Estimated by a model fitted to DFT

ML-HSE06 run on monoclinic HfO2 (P21/c, No. 14), Te dopant on an O site complexed with a W dopant on a Hf site finished: binding energy of the complex (> 0 is attractive) for Te_O^× + W_Hf′ ⇌ (Te_O–W_Hf)′ = 1.29 eV
estimated HSE06 run on alpha-Al2O3 (R-3c, No. 167), Fe dopant on an Al site complexed with a P dopant on an O site finished: binding energy of the complex (> 0 is attractive) for Fe_Al^× + P_O′ ⇌ (Fe_Al–P_O)′ = 1.15 eV
estimated HSE06 run on 4H-SiC (P63mc, No. 186), Ge dopant on a Si site complexed with H at an interstitial site finished: binding energy of the complex (> 0 is attractive) for Ge_Si^× + H_i′ ⇌ (Ge_Si–H_i)′ = -0.02 eV